ML-DFT-HSE06 gives InVF6 [Fm-3m] a predicted energy gap of 3.6 eV. ML-DD-r2SCANH with spin-orbit coupling gives SnSb<sub>2</sub>As<sub>2</sub>S<sub>4</sub> [#7] a predicted energy gap of 1.4 eV. ML-GW (G0W0@r2SCAN) predicts that Sr<sub>3</sub>SiO<sub>5</sub> [#130] has a predicted energy gap of 6.5 eV. ML-DFT-HSE06 predicts that Pb<sub>4</sub>Sn<sub>2</sub>TaVO<sub>13</sub> [#7] has a predicted energy gap of 2.8 eV.